glassy (SiO₂)₀.₆₆₃(Al₂O₃)₀.₁₄₃(SrO)₀.₁₉₄ was studied in ML-r2SCAN meta-GGA (remark: a learned potential made the glass), where its predicted gap with tail states equals 4.47 eV. Within ML-HSE06 hybrid DFT, glassy Ge₈As₁₇Se₇₅ (remark: a learned potential made the glass) is found to have a predicted gap without tail states of 2.26 eV. Within ML-r2SCAN meta-GGA, glassy Si₀.₈₇Al₀.₁₃O₁.₁₇₈N₀.₅₀₅ (remark: a learned potential made the glass) is found to have a predicted gap with tail states of 3.90 eV. amorphous Ge13Si3Te75Se9 was studied in ML-r2SCAN+D3 (remark: a learned potential made the glass), where its predicted gap without tail states equals 1.01 eV. Within ML-HSE06 hybrid DFT, glassy Si₀.₄₆La₀.₃₄Al₀.₂O₁.₄₅₉N₀.₁₈ (remark: a learned potential made the glass) is found to have a predicted gap with tail states of 4.81 eV. Within ML-HSE06 hybrid DFT, glassy (SiO₂)₀.₄₄₈(Al₂O₃)₀.₂₁₂(MgO)₀.₃₃₉ (remark: a learned potential made the glass) is found to have a predicted gap with tail states of 5.34 eV. glassy (Ga₂O₃)₀.₆₃₂(Al₂O₃)₀.₂₅₅(SrO)₀.₁₁₃ was studied in ML-HSE06 hybrid DFT (remark: a learned potential made the glass), where its predicted gap with tail states equals 4.37 eV. glassy (SiO₂)₀.₆₂₁(Y₂O₃)₀.₃₀₃(Ta₂O₅)₀.₀₇₆ was studied in ML-HSE06 hybrid DFT (remark: a learned potential made the glass), where its predicted gap with tail states equals 5.41 eV. glassy Si₄₃Te₁₉S₃₈ was studied in ML-r2SCAN+D3 (remark: a learned potential made the glass), where its predicted gap without tail states equals 2.02 eV. amorphous S61Ti39 oxynitride with 28% N was studied in ML-r2SCAN meta-GGA (remark: a learned potential made the glass), where its predicted gap with tail states equals 1.82 eV. Within ML-r2SCAN meta-GGA, glassy (SrO)₀.₄₆(SiO₂)₀.₃₆(MgO)₀.₁₈ (remark: a learned potential made the glass) is found to have a predicted gap with tail states of 4.08 eV. glassy Ga₅Ge₆Sb₂₈Se₆₁ was studied in ML-r2SCAN+D3 (remark: a learned potential made the glass), where its predicted gap without tail states equals 1.58 eV. Within ML-HSE06 hybrid DFT, glassy (La₂O₃)₀.₅₂₃(Al₂O₃)₀.₃₁₂(SiO₂)₀.₁₆₅ (remark: a learned potential made the glass) is found to have a predicted gap with tail states of 5.19 eV. glassy Ga₁₀Ge₂₄As₈Te₂₂S₃₆ was studied in ML-r2SCAN+D3 (remark: a learned potential made the glass), where its predicted gap without tail states equals 1.40 eV. amorphous As9Sb7Ga62Se22 was studied in ML-HSE06 hybrid DFT (remark: a learned potential made the glass), where its predicted gap without tail states equals 1.82 eV. amorphous Mg54Si30La16 oxynitride with 23% N was studied in ML-r2SCAN meta-GGA (remark: a learned potential made the glass), where its predicted gap with tail states equals 3.03 eV. glassy (SiO₂)₀.₇₂(MgO)₀.₂₈ was studied in ML-HSE06 hybrid DFT (remark: a learned potential made the glass), where its predicted gap with tail states equals 5.56 eV. Within ML-HSE06 hybrid DFT, glassy Ge₉Te₂₈S₆₃ (remark: a learned potential made the glass) is found to have a predicted gap without tail states of 1.96 eV. Within ML-r2SCAN meta-GGA, glassy Ta₀.₄₈Si₀.₄₃Mg₀.₀₉O₁.₂₃₆N₀.₆₀₉ (remark: a learned potential made the glass) is found to have a predicted gap with tail states of 2.48 eV. Within ML-HSE06 hybrid DFT, glassy Si₀.₅₈Ta₀.₃Al₀.₁₂O₁.₁₅₆N₀.₆₂₃ (remark: a learned potential made the glass) is found to have a predicted gap with tail states of 3.41 eV. glassy Si₅₁Sb₁₀S₃₉ was studied in ML-r2SCAN+D3 (remark: a learned potential made the glass), where its predicted gap without tail states equals 1.75 eV. Within ML-HSE06 hybrid DFT, amorphous Si63Al28Ta9 oxynitride with 14% N (remark: a learned potential made the glass) is found to have a predicted gap with tail states of 4.33 eV. glassy As₄₂Sb₆Se₅₂ was studied in ML-r2SCAN+D3 (remark: a learned potential made the glass), where its predicted gap without tail states equals 1.61 eV. glassy Si₀.₅₇Al₀.₂₅Y₀.₁₂Ti₀.₀₆O₀.₉₈₄N₀.₅₅₄ was studied in ML-HSE06 hybrid DFT (remark: a learned potential made the glass), where its predicted gap with tail states equals 3.61 eV.